{"formula": "HfCoBN", "sg": "#129", "case": "(112)-oriented surface", "xc": "ML-DFT-r2SCAN", "work function φ [eV]": 3.8}
{"formula": "MgF2(110) with an Ir(111) overlayer", "xc": "ML-r²SCAN+rVV10 with HSE06 band edges", "electron Schottky barrier [eV]": 3.6}
{"formula": "Ca24In3Cu9PdPt3", "sg": "#164", "case": "(11-22)-oriented surface", "xc": "ML-DFT-r2SCAN", "surface energy σ [J/m2]": 0.7}
{"formula": "Li(110) on CaF2(111) (fluorite structure)", "xc": "ML-r²SCAN+rVV10", "remark": "this method failed a lab check", "reversible work per unit area to separate the interface into two free surfaces [J/m2]": 0.4}
{"formula": "Mg2GeI6", "sg": "#162", "xc": "ML-r²SCAN+rVV10", "conduction-band effective mass [m_e]": 0.7}
{"formula": "amorphous La2O3-SiO2 (37 mol% La2O3, balance SiO2)", "xc": "ML-r²SCAN+rVV10", "remark": "a learned potential made the glass", "formation energy relative to the pure elements [eV per atom]": -3.5}
{"formula": "amorphous Ni63Ca37 oxide", "xc": "ML-DFT-r2SCAN", "remark": "a learned potential made the glass", "static dielectric constant": 13}
{"formula": "Pm-3m KZnF3(110) on Fd-3m Ge(110)", "xc": "ML-r²SCAN+rVV10 with HSE06 band edges", "valence band offset ΔE_v (positive if lower in Ge) [eV]": -4.7}
{"formula": "junction between GaAs1−xPx (x = 0.3125) and Al0.375Ga0.625As0.5Sb0.5, (110) orientation, at the in-plane lattice constant of Si", "xc": "ML-HSE06+SOC", "remark": "this method failed a lab check", "conduction band offset ΔE_c (positive if lower in GaAs0.6875P0.3125) [eV]": -0.3}
{"formula": "Mg2Si2As3P", "sg": "#5", "case": "I incorporated on the P sublattice, in the growth environment that most promotes this defect", "xc": "ML-r²SCAN with HSE06 band edges", "remark": "further charges may be stable", "formation energy for E_F in the middle of the band gap [eV]": 2.2}
{"formula": "amorphous MgO/La2O3-doped SnO2 (7.2 mol% MgO and 2.6 mol% La2O3)", "xc": "ML-r²SCAN+rVV10", "remark": "a learned potential made the glass", "volumetric mass density [g/cm^3]": 6.4}
{"formula": "BaAl2Se4", "sg": "#97", "xc": "ML-r²SCAN+rVV10", "conduction-band effective mass [m_e]": 0.5}
{"formula": "Sc2AsPSe6S2", "sg": "#28", "case": "O incorporated on the Se sublattice", "xc": "ML-r²SCAN+rVV10 with HSE06 band edges", "remark": "further charges may be stable", "(0/1-) CTL above the VBM [eV]": 1.8}
{"formula": "K2Sb4S7", "sg": "#15", "xc": "ML-DFT-HSE06", "ε(0)": 23}
{"formula": "Sm2CdMoPdO8", "sg": "#14", "xc": "ML-DFT-r2SCAN", "optical permittivity ε_opt": 5.8}
{"formula": "Hf2Al4In3Ir2Pt6", "sg": "#160", "xc": "ML-DFT-r2SCAN", "bulk modulus B_0 [GPa]": 173}
{"formula": "amorphous S40Se32Si24Sb4", "xc": "an ML model of a learned potential", "volumetric mass density [g/cm^3]": 2.6}
{"formula": "K4TaH9", "sg": "R3", "xc": "ML-DFT-r2SCAN", "predicted band gap [eV]": 3.8}
{"formula": "Sr6Al9Ga9Ni4", "sg": "#12", "xc": "ML-DFT-r2SCAN", "bare plasma frequency ω_pl [eV]": 3.3}
{"formula": "Cs8YLu14F53", "sg": "#163", "xc": "ML-DFT-r2SCAN", "E_f [eV per atom]": -3.9}
{"formula": "MgSiN2(010) with a TiN(001) overlayer", "xc": "ML-r²SCAN+rVV10 with HSE06 band edges", "electron Schottky barrier [eV]": 2.5}
{"formula": "tristrontium diarsenate (Sr3(AsO4)2)", "sg": "#2", "xc": "ML-DFT-r2SCAN", "remark": "without LO-TO splitting", "ω_max(Γ) [cm⁻¹]": 866}
{"formula": "SrP5", "sg": "#4", "case": "(100)-oriented surface, from the bulk band edges", "xc": "ML-r²SCAN+rVV10", "ionization potential (IP) [eV]": 4.1}
{"formula": "SrSn7P10", "sg": "#7", "case": "N incorporated on the P sublattice, in the growth environment that most promotes this defect", "xc": "ML-r²SCAN with HSE06 band edges", "remark": "further charges may be stable", "formation energy for E_F in the middle of the band gap [eV]": 1.7}